Surrogate-model predictions for real and hypothetical materials (not simulated directly)

With ML-r²SCAN, we obtain for Nb7Ta2 (C2/m) a universal anisotropy index of 0.71.
Calculations on Ti2ScZn3N6 (C2/m) with ML-r²SCAN yield a universal anisotropy index of 1.13.
With ML-r²SCAN, we obtain for Zr3NiH (Cmcm) a universal anisotropy index of 0.29.
Calculations on TaZr3Mo4 (Pmmm) with ML-r²SCAN yield a universal anisotropy index of 1.01.
Calculations on BaMgBeGe4Rh3 (I4mm) with ML-r²SCAN yield a universal anisotropy index of 0.49.
Calculations on LuAsS (P-62m) with ML-r²SCAN yield a universal anisotropy index of 0.269.
Calculations on C12H20Hf6O2 (P-1) with ML-r2SCAN+rVV10 yield a universal anisotropy index of 2.45.
Calculations on Ni(P2H4)3(PO3)2 (P-3c1) with ML-r2SCAN+rVV10 yield a universal anisotropy index of 2.46.
Calculations on ordered K1.5Rb1.5NpO4 (C2/c) with ML-r2SCAN+rVV10 yield a universal anisotropy index of 1.39.
Calculations on InCrSrPN (P4/mmm) with ML-r²SCAN yield a universal anisotropy index of 0.68.
Calculations on IrPd4Cr (C2/m) with ML-r²SCAN yield a universal anisotropy index of 0.78.
With ML-r2SCAN+rVV10, we obtain for C11H13N2O5PMg (P2_1) a universal anisotropy index of 2.38.